Rough figures, taken from calculations and perturbed at random.

Approximate DFT (r2SCAN) (0/2+) thermodynamic transition level above the valence band edge for a vacancy–vacancy defect pair (V_Ga–V_O) in indium gallium zinc oxide (InGaZnO₄) (P2/m, an ordered alloy) (remark: the host may rearrange around v_Ga–v_O(+2); a lower state of v_Ga–v_O(+2) may be missing): about -0.20 eV.
The (+/2+) thermodynamic transition level above the valence band edge obtained with approximate DFT (r2SCAN) for a fluorine–vacancy defect pair (F_O–V_Sn) in rutile stannic oxide (remark: F_O–v_Sn(+2) can rearrange into a lower defect; the host may rearrange around F_O–v_Sn(+2); a lower state of F_O–v_Sn(+2) may be missing; the host may rearrange around F_O–v_Sn(+1); F_O–v_Sn can rearrange into a lower defect) is -0.09 eV.
[approximate DFT (r2SCAN)] The (+/2+) thermodynamic transition level above the valence band edge for a hafnium–nitrogen defect pair (Hf_Si–N_O) in alpha-quartz silicon dioxide is about 1.0 eV.
In this work, the (2-/-) thermodynamic transition level above the valence band edge for iron substituting for aluminum (Fe_Al) in sapphire (aluminium oxide) at the approximate PBE0 level is about 8.53 eV.
If approximate DFT (r2SCAN) is used for Ba on Hf's site next to Ta on Hf's site in monoclinic HfO2 (P21/c), the resulting (3-/2-) thermodynamic transition level above the valence band edge is about 4.8 eV.
For Ca on Ga's site next to Cl on O's site in β-Ga2O3 (C2/m), the (0/+) thermodynamic transition level above the valence band edge expected from approximate hybrid DFT (HSE06) is 0.55 eV.
